Machine-learning estimates, not calculations

Compound	Symmetry	Case	Method	Remark	Result
4H-SiC	P63mc	Ru on Si's site next to interstitial Ni	surrogate HSE06	shallow levels aren't counted	E_CBM - E(0/-1) 1.04 eV
theta-Al2O3	C2/m	Hf–Co defect pair (Hf_Al–Co_i)	surrogate HSE06	-	Eb (Hf_Al⁻¹ + Co_i⁻¹ ⇌ (Hf_Al–Co_i)⁻², positive means attraction) 0.81 eV